- SnO(001) [P4/nmm]/BaSb2O6(10-11) [P-31m]: ML-r²SCAN+rVV10 (remark: this method failed a lab check) W_sep 0.58 J m-2
- MoTe2(0001) [P6_3/mmc]/FeAl3Si2(001) [Pbcn]: ML-r²SCAN+rVV10 (remark: this method failed a lab check) W_sep 0.75 J m-2
- MgO(100) [Fm-3m]/LuNbO4(110) [C2/c]: ML-r²SCAN+rVV10 (remark: this method failed a lab check) W_sep 1.07 J m-2
- HfO2(001) [P4_2/nmc]/Ga2O3(100) [C2/m]: ML-r²SCAN+rVV10 (remark: this method failed a lab check) W_sep 1.09 J m-2
- AlGaAs2(100) [P-4m2] [zincblende (110)]/Ca2PI(10-14) [R-3m]: ML-r²SCAN+rVV10 (remark: this method failed a lab check) W_sep 0.72 J m-2
- Fm-3m KI(100) on P-3m1 HfS2(0001): ML-r²SCAN+rVV10 (remark: this method failed a lab check) W_sep 0.19 J m-2
- SiSe2(010) [Ibam]/InGa3N4(010) [Cm] [wurtzite (11-20)]: ML-r²SCAN+rVV10 (remark: this method failed a lab check) W_sep 0.35 J m-2
- Ti(0001) [P6_3/mmc]/HoHg(100) [Pm-3m], lattice match 3: ML-r²SCAN+rVV10 (remark: this method failed a lab check) W_sep 3.14 J m-2
- Th(111) [Fm-3m]/MoTe2(0001) [P6_3/mmc]: ML-r²SCAN+rVV10 (remark: this method failed a lab check) W_sep 1.14 J m-2
- Pmmn TaNi3(100) on P21/c Co2Al9(001): ML-r²SCAN+rVV10 (remark: this method failed a lab check) W_sep 4.18 J m-2
- TbMg(100) [Pm-3m]/PrNbO4(010) [C2/c]: ML-r²SCAN+rVV10 (remark: this method failed a lab check) W_sep 1.64 J m-2
- PdTe(10-10) [P6_3/mmc]/PtSb(10-10) [P6_3/mmc]: ML-r²SCAN+rVV10 (remark: this method failed a lab check) W_sep 0.99 J m-2